Estimates, from a fitted model

compound | ML-estimated band gap [eV]
InFeBi2O6 (R3c): 2.03
Sr4.8Cd7.2Ge17B8O58: 4.44
CsBiPdSe3: 0.73
Ce2.7La0.3Ag0.81SnS7: 1.87
Ca1.9Ba0.1TiO4: 3.87
Pd4Bi2Ba2Se13: 0.90
Na6Rb3Sb5Se14: 1.70
In2HgSe0.2S3.8: 1.77
RbCoSe1.5S0.5: 0.95
Tb0.86Y0.14VO4: 3.55
Zn0.97Cd0.03Se: 2.61
Cu4Gd4Cs2S9: 2.00
NaCeTe3: 0.95
Cs0.08Tl0.92AlBr4: 4.48
CsPb0.69Sn0.31I3: 1.41
Al3Fe2Y3O12: 2.71